Surrogate-model predictions

ML-HSE06 gives Ca on the Zr site next to Cu in place of one Zr atom in monoclinic ZrO2 (P21/c) (remark: shallow levels aren't counted) a ε(-4/-5) − E_V of 3.53 eV. ML-estimated HSE06 gives a vacancy on the Hf site beside substitutional In on the Hf sublattice in monoclinic HfO2 (remark: shallow levels aren't counted) a ε(-3/-5) above the valence band maximum of 2.44 eV. ML-predicted HSE06 gives Lu on B's site next to Si on As's site in cubic BAs (F-43m) (remark: shallow levels aren't counted) a 0/-1 charge-state transition energy above the VBM of 0.37 eV. surrogate HSE06 predicts that Re on Mo's site next to interstitial C in bulk 2H-MoS2 (remark: shallow levels aren't counted) has a thermodynamic +1/0 level above the valence band of 0.68 eV. ML-HSE06 gives the nearest-neighbour pair of a single N interstitial and a single Li atom replacing Si in orthorhombic Si2N2O (remark: shallow levels aren't counted) an energy of the -4/-6 transition above the valence band top of 5.66 eV. ML-HSE06 gives Br on the Te sublattice and Cl occupying one Te site on neighbouring sites in zinc-blende CdTe (remark: shallow levels aren't counted) a ε(+2/0) referenced to the valence band edge of 1.41 eV. surrogate HSE06 predicts that Na on Ga's site next to Zr on Ga's site in monoclinic Ga2O3 (remark: shallow levels aren't counted) has a thermodynamic charge transition level (+2/+1) from the valence band of 0.29 eV. surrogate HSE06 predicts that substitutional Sn on the B site directly beside interstitial Cr in h-BN (remark: shallow levels aren't counted) has a transition level above valence band (+2/+1) of 0.97 eV.